Predictions of a model fitted to DFT for real and hypothetical materials.

At the ML-HSE06 level, NaLiFeGeS4 in P-1 shows a predicted electronic band gap of 2.83 eV.
At the ML-HSE06 level, Cs₂RbCaTlB₆Se₁₃ in P-1, #2 shows a predicted electronic band gap of 2.28 eV.
According to ML-HSE06, MgCd₂Se₃ in Imm2, #44 has a predicted electronic band gap of 2.15 eV.
According to ML-HSE06, Nb₂O₃N in P3m1, #156 has a predicted electronic band gap of 0.03 eV.
According to ML-HSE06, SrPaCl₆ in R-3, #148 has a predicted electronic band gap of 3.35 eV.
At the ML-HSE06 level, C₅H₅BClF₄N in C2/c, #15 shows a predicted electronic band gap of 4.81 eV.
According to ML-DD-RSH-CAM with spin-orbit coupling, SrSe in R3m has a predicted electronic band gap of 3.72 eV.
At the ML-HSE06 level, NaTl2MnCl6 in I4/m shows a predicted electronic band gap of 1.58 eV.
At the ML-GW (G0W0 from r²SCAN) level, As₂SeO₆ in I-4, #82 shows a predicted electronic band gap of 6.17 eV.
At the ML-HSE06 level, InAlCl6 in C2 shows a predicted electronic band gap of 5.11 eV.
According to ML-HSE06, La₂In₄S₉ in P-3c1, #165 has a predicted electronic band gap of 2.32 eV.
At the ML-HSE06 level, SrCaCoO₄ in P-1, #2 shows a predicted electronic band gap of 3.10 eV.